Surrogate-model predictions

surrogate r2SCAN+rVV10 gives Pm-3m ZrIr3(100) on Fm-3m Pt(110) an ideal work of separation of 5.3 J m⁻².
surrogate r2SCAN+rVV10 predicts that the Ir$_2$P(110) (Fm$\bar{3}$m)/ScAl$_3$(111) (Pm$\bar{3}$m) interface has an ideal work of separation of 3.9 J m⁻².
surrogate r2SCAN+rVV10 predicts that the Al(100) (Fm$\bar{3}$m)/Si(111) (Fd$\bar{3}$m) interface (remark: this method failed a lab check: work of separation) has an ideal work of separation of 2.2 J m⁻².
surrogate r2SCAN+rVV10 predicts that the As(0001) (R$\bar{3}$m)/Zr$_2$InN(0001) (P6$_3$/mmc) interface has an ideal work of separation of 2.8 J m⁻².